ML estimates for known or invented materials

Al6Ag5Ca3 (P-6m2); ML-r2SCAN; formation energy from the elements: -0.28 eV per atom
NbC2Zn (Fm-3m); ML-r2SCAN; bulk modulus B: 225 GPa
ErRbO2 (R-3m); ML-r2SCAN and HSE06; ε∞: 3.33
Ag4La4KCs (P3m1); ML-r2SCAN+rVV10; predicted bandgap energy: 0.00 eV
Rh4Mg3Sc (P4/mmm); ML-r2SCAN; plasma frequency: 5.94 eV
LaOBr(001) on Cu2MgSiSe4(110); ML-r2SCAN+rVV10 with HSE06 band edges; hole barrier from LaOBr into Cu2MgSiSe4: -2.42 eV
amorphous B50Si25Ga13Na12 oxide; ML-r2SCAN (remark: a learned potential made the glass); low-frequency dielectric constant: 4.86
(0001) GeBr surface (R-3m); ML-r2SCAN; ionisation energy: 5.80 eV